ML estimates for materials that may not exist (not first-principles results):

ML-r²SCAN gives Ac₂Mo₃O₁₂ in Pbcn (remark: without LO-TO splitting) a highest phonon wavenumber at q = 0 (without LO–TO splitting) of 975 cm-1.
ML-r²SCAN predicts that a neutral Cu vacancy in Cu2ZnGeSe4 in Pmn21 (Cu-rich) has an energy of formation of 0.2 eV.
ML-r²SCAN predicts that the interface between Ir₂P and AlP(001) has an interfacial energy γ of 0.7 J/m².
ML-r²SCAN with HSE06's shift gives non-crystalline 47TiO₂–38ZnO–15SiO₂ (mol%) (remark: a learned potential made the glass; this method failed a lab check) a predicted Tauc band gap of 4.2 eV.
ML-r²SCAN+rVV10 gives non-crystalline 65.5Ta₂O₅–11.5La₂O₃–23PbO (mol%) (remark: a learned potential made the glass) a tensile modulus of 76 GPa.
ML-r²SCAN with HSE06 band edges gives a Nb-on-Hf substitution in Hf₂N₂S in P3̄m1 (remark: further charges may be stable) a transition level ε(0/-) measured from the VBM of 1.9 eV.
ML-r²SCAN, quasi-harmonic to first order predicts that NbW₂Mo in Immm has a r²SCAN orientation-averaged coefficient of linear thermal expansion at 300 K of 5 ppm/°C.
ML-r²SCAN gives LiBiI₄ in P2₁/c an electronic part of the relative permittivity at the r²SCAN level of 5.6.